Read every value below as a machine-learned estimate of what the stated method would give, not as a calculation or measurement. Some random noise has been added.

Modelling a dopant-vacancy complex of composition S2AlV in silicon (remark: all defects neutral) with ML-predicted HSE06, one finds that the total vacancy-dopant binding energy is about 6.9 eV.
Based on ML-predicted HSE06, the total binding energy (energy released on assembling the neutral cluster from isolated neutral defects) for a cluster of one C and one Be substituted next to a vacancy in Si (Fd-3m) is estimated at 1.98 eV.
Turning to the 1NN complex of an added Zn atom on top of the layer with an adsorbed Zn atom in monolayer WSe2, the ML-predicted HSE06 neutral-state binding energy amounts to about 1.6 eV.
The table lists the ML-predicted r2SCAN segregation energy per atom (most stable interface position minus a position inside the semiconductor) for the Pd2As/Si(001) heterointerface hosting In on a host lattice site (remark: an idealized interface) as -1.4 eV.
ML-predicted r2SCAN puts the interfacial segregation energy (energy at the preferred interface site, taking the semiconductor interior as zero) for one As atom in place of a host Ge atom located at the Ge(110)/Li (bcc) boundary (remark: an idealized interface) at about -1.2 eV.
For an interface holding Ti impurities at 9.7e14 cm⁻² between Cu(111) and Cu2O(111) (cuprite structure) (remark: this method failed a lab check: a work of adhesion's change between two substrates), we find the ML-predicted r2SCAN+rVV10 relaxed work of separation to be 2.1 J/m2.
For the pairing energy (isolated neutral defects minus neutral pair, positive if bound) of one Ba atom in place of a host Si atom immediately neighbouring an extra O atom between lattice sites in SiGe, ordered as zinc blende (the real alloy is random), ML-predicted HSE06 yields 1.9 eV.
Applied to P on the Si sublattice at the interface between HfGe2 and Si(110) (remark: an idealized interface), ML-predicted r2SCAN gives the interface segregation energy (referenced to the dopant inside the semiconductor, negative if the best interface site attracts it) as -1.2 eV.
The ML-predicted HSE06 prediction for the pairwise binding energy of Au at a site normally held by Si with N occupying one Ge site as its nearest neighbour in SiGe, ordered as zinc blende (the real alloy is random) (remark: all defects neutral) is about 2.0 eV.
The ML-predicted r2SCAN functional places the work of separation (relaxed, with the impurity staying on whichever surface gives the lower energy) for a film of Cd(0001) on B-ended Ta2B(001) (CuAl2 structure) with O at 5.0 atoms per nm² at the interface (remark: not checked against measurements) at 0.5 J/m2.
In the ML-predicted r2SCAN description of Au(001) on SiO2(110) (rutile structure) with an amount of O equivalent to 3/4 ML between them (remark: not checked against measurements), the relaxed interfacial work of separation is about 0.6 J/m2.
The value we adopt for the ML-predicted HSE06 neutral-pair binding energy of the first-neighbour pair formed by substitutional In on the Si site and the Ga-on-Si substitution in Si is 0.4 eV.
The ML-predicted r2SCAN+rVV10 result for the separation energy per unit area (after relaxation, impurity kept on the side that minimizes the energy) of a layer of Ru(0001) on a substrate of B-ended aluminium diboride-type NbB2(0001) with a sheet density of 8.6e14 Cl atoms per cm² sandwiched between them (remark: this method has passed no lab check, and failed one on pairs that react) is about 0.56 J/m².
Evaluating the binding energy for an interstitial Zn atom captured by an empty Ce lattice site in fluorite CeO2 (remark: all defects neutral) with ML-predicted HSE06 gives 5.5 eV.
